These calculated values have been blurred a little, so none is exact

We ran approximate hybrid DFT (HSE06) on the complex formed by S substituting for O and Sc substituting for Hf (SO–ScHf) in monoclinic HfO$_{2}$ [P2$_{1}$/c, No. 14] (remark: a level of S_O–Sc_Hf may be missing) and found that its (+/-) defect level above the top of the valence band is 2.48 eV.